Y6Te2Se in P-62m, (30-31) surface by ML-r2SCAN meta-GGA => surface energy 0.90 J/m²
W₃CrMn₃Ca₄Sr₃O₂₁ in C2/m by ML-HSE06 hybrid DFT => electronic permittivity 4.61
copper (001) on an anatase-structured titanium dioxide (001) substrate by ML-r²SCAN+rVV10 with HSE06 band edges => electron barrier 0.16 eV
Mo₇V in R3̄m by ML-r2SCAN meta-GGA => formation energy -0.06 eV per atom
Cr₄SbSe₈ in Cm, (201) facet by ML-r2SCAN meta-GGA => work function 5.22 eV
AlBeAsPo in P3m1, (112̄0) facet by ML-r2SCAN meta-GGA => ionization energy 5.07 eV
ScCaSrKTe₄ in Imma, neutral tellurium vacancy, Te-rich limit by ML-r²SCAN+rVV10 => formation energy 4.08 eV
Zn₄Ir₇Si₆ in Im3̄m by ML-r2SCAN meta-GGA => bulk modulus 214 GPa
Tb5Ru19Sn12 in P-62m, Ru and Tb on each other's sites, charge: 0 by ML-r2SCAN meta-GGA => energy to exchange two nearby atoms 2.29 eV
amorphous In₀.₃₇Si₀.₂₅Sn₀.₂₄Ga₀.₁₄O₁.₇₄₅ by ML-r²SCAN+rVV10 (remark: a learned potential made the glass) => density 5.45 g/cm³
double-layer SiSe by ML-r²SCAN+rVV10 (remark: this method failed a lab check) => work of separation 0.292 J/m²
1L α-In₂Se₃ (tetrahedral indium down) in contact with titanium nitride (100) by ML-r²SCAN+rVV10 with HSE06 band edges (remark: this method failed a lab check) => electron barrier -0.11 eV
Mg₅TeSe₃S in P1̄ by ML-r2SCAN meta-GGA => electronic permittivity 5.79
β-AlIn₀.₂₅Ga₀.₇₅O₃/β-Al₁.₅In₀.₅O₃ heterojunction (substrate: β-Ga₂O₃(010)) by an ML model of a dielectric-dependent hybrid + spin-orbit coupling (remark: this method failed a lab check) => hole barrier from the first layer into the second 0.15 eV
B₂TeSe₄ in P2/m by ML-r²SCAN and r²SCAN+rVV10 => static dielectric constant 12.8
CuBaLiF₆ in P312, neutral copper vacancy, Cu-rich limit by ML-r²SCAN+U => formation energy 8.70 eV
bcc tungsten (110)/cubic cesium lead chloride (100) junction by ML-r²SCAN+rVV10 (remark: this method failed a lab check) => work of separation 1.22 J/m²
Pb₂OsHf₉NaC₆O₉ in P2₁/c by ML-r2SCAN meta-GGA (remark: without LO-TO splitting) => highest zone-center phonon 817 cm⁻¹
TaKOBr₄ in C2 by ML-r²SCAN+rVV10 => hole mass 2.07 m_e
PtAl2 on 6H-SiC(000-1) by ML-r2SCAN meta-GGA => interface energy 1.87 J/m²
Ni₂Cu₂V₂O₉ in P1 by ML-r²SCAN+U => bulk modulus 129 GPa
tetragonal Nb₄N₅ (100)/cubic sodium bromide (100) junction by ML-r²SCAN+rVV10 (remark: this method failed a lab check) => work of separation 0.55 J/m²
CaScBO4 in Pnma, (101) surface, from the bulk band edges by ML-r2SCAN meta-GGA => ionization energy 5.64 eV
fcc gold (100) contact to tetragonal yttrium phosphate (110) by ML-r²SCAN+rVV10 with HSE06 band edges (remark: this method failed a lab check) => electron barrier 3.77 eV